formula, theory, remark, conduction band offset E_c(second layer) − E_c(first layer) [eV]
GaP0.1875As0.8125/InAs heterojunction (substrate: GaAs(001)), ML-HSE06 with spin–orbit coupling, this method failed a lab check, -0.69
Ga0.875Al0.125As/In0.5625Al0.25Ga0.1875As0.0625P0.9375 heterojunction (substrate: GaAs(001)), ML-HSE06 with spin–orbit coupling, this method failed a lab check, 0.18
Cd0.0625Zn0.9375Se/GaAs heterojunction (substrate: MgSe(001)), ML-HSE06 with spin–orbit coupling, this method failed a lab check, -0.22
Ga0.25In0.75Sb/MgTe heterojunction (substrate: CdTe(001)), ML-HSE06 with spin–orbit coupling, this method failed a lab check, 1.39
InAs0.8125Sb0.1875/GaAs on Al0.8125Ga0.1875As(110), ML-HSE06 with spin–orbit coupling, this method failed a lab check, 0.61
InP0.375As0.625/Ga0.0625In0.9375P heterojunction (substrate: InP(001)), ML-HSE06 with spin–orbit coupling, this method failed a lab check, 0.30
Hg0.1875Zn0.5Mg0.3125S0.25Te0.75/Mg0.125Zn0.875Te heterojunction (substrate: InP(001)), ML-HSE06 with spin–orbit coupling, this method failed a lab check, 0.75
Ge/Al0.125Ga0.875As0.75P0.25 on In0.125Al0.875As(110), ML-HSE06 with spin–orbit coupling, this method failed a lab check, 0.17
GaSb0.375As0.625/ZnS0.1875Se0.75Te0.0625 heterojunction (substrate: GaAs(001)), ML-HSE06 with spin–orbit coupling, this method failed a lab check, 0.01
In0.75Ga0.25As0.875P0.125/In0.8125Al0.1875As0.75P0.25 heterojunction (substrate: InP(110)), ML-HSE06 with spin–orbit coupling, this method failed a lab check, 0.26
In0.1875Al0.0625Ga0.75As/In0.25Al0.75As on In0.375Ga0.625As(001), ML-HSE06 with spin–orbit coupling, this method failed a lab check, 0.60
Ge0.90625Si0.09375/InP0.75As0.25 heterojunction (substrate: InSb(001)), ML-HSE06 with spin–orbit coupling, this method failed a lab check, 0.47
Ga0.9375Al0.0625As/AlAs heterojunction (substrate: Al0.375Ga0.625As(110)), ML-HSE06 with spin–orbit coupling, this method failed a lab check, 0.06
Si0.28125Ge0.6875Sn0.03125/Ge0.6875Si0.3125 heterojunction (substrate: Si0.75Ge0.25(110)), ML-HSE06 with spin–orbit coupling, this method failed a lab check, 0.06
In0.4375Ga0.5625P/Ge0.9375Sn0.0625 on Ge(110), ML-HSE06 with spin–orbit coupling, this method failed a lab check, -0.33
InAs/Al0.375In0.625As heterojunction (substrate: InP(001)), ML-HSE06 with spin–orbit coupling, this method failed a lab check, 0.53
In0.125Ga0.875P/In0.3125Ga0.6875As0.5P0.5 on In0.125Ga0.875As(001), ML-HSE06 with spin–orbit coupling, this method failed a lab check, -0.13
GaAs0.125P0.625Sb0.25/Ge on GaAs(001), ML-HSE06 with spin–orbit coupling, this method failed a lab check, -0.27
InAs/GaSb0.8125As0.1875 heterojunction (substrate: GaAs(110)), ML-HSE06 with spin–orbit coupling, this method failed a lab check, 0.62
Ge0.84375Si0.15625/Sn0.0625Ge0.9375 heterojunction (substrate: GaAs(001)), ML-HSE06 with spin–orbit coupling, this method failed a lab check, -0.09
Al0.9375Ga0.0625As0.3125Sb0.6875/Al0.4375In0.5625As heterojunction (substrate: GaSb(001)), ML-HSE06 with spin–orbit coupling, this method failed a lab check, -0.66
Ga0.4375Al0.5625P/Ga0.875In0.125Sb heterojunction (substrate: GaSb(001)), ML-HSE06 with spin–orbit coupling, this method failed a lab check, 0.45
GaP/ZnSe heterojunction (substrate: GaAs(001)), ML-HSE06 with spin–orbit coupling, this method failed a lab check, 0.06
Ga0.0625In0.9375As/Hg0.3125Cd0.6875S0.5625Se0.4375 heterojunction (substrate: InP(110)), ML-HSE06 with spin–orbit coupling, this method failed a lab check, -0.15
Ga0.125In0.875As/Zn0.5Hg0.5Se heterojunction (substrate: In0.25Al0.75Sb(001)), ML-HSE06 with spin–orbit coupling, this method failed a lab check, 0.04
In0.3125Al0.3125Ga0.375As0.3125Sb0.6875/InAs heterojunction (substrate: InAs0.125P0.875(001)), ML-HSE06 with spin–orbit coupling, this method failed a lab check, -0.93
ZnO/Al0.75In0.25N heterojunction (substrate: ZnO(0001)), ML-HSE06 with spin–orbit coupling, this method failed a lab check, 0.49
In0.125Al0.875As0.625P0.375/Ga0.9375In0.0625As heterojunction (substrate: GaAs(110)), ML-HSE06 with spin–orbit coupling, this method failed a lab check, -0.12
InP/Al0.3125In0.6875As heterojunction (substrate: InP0.5Sb0.5(001)), ML-HSE06 with spin–orbit coupling, this method failed a lab check, -0.06
Ga0.6875In0.3125P/GaSb0.375As0.625 heterojunction (substrate: Al0.4375Ga0.5625As(001)), ML-HSE06 with spin–orbit coupling, this method failed a lab check, -0.15
Hg0.25Zn0.6875Cd0.0625S0.5Se0.5/CdS on CdS(110), ML-HSE06 with spin–orbit coupling, this method failed a lab check, 0.08
Ge0.96875Si0.03125/Ge0.1875Si0.8125 heterojunction (substrate: Si0.5Ge0.5(001)), ML-HSE06 with spin–orbit coupling, this method failed a lab check, -0.52